# Output of a DFT surrogate for known or invented materials (not calculations)

[ML-r²SCAN] As8 La6 U1 (Fm3̄m, #225): estimated band gap E_g = 0.3 eV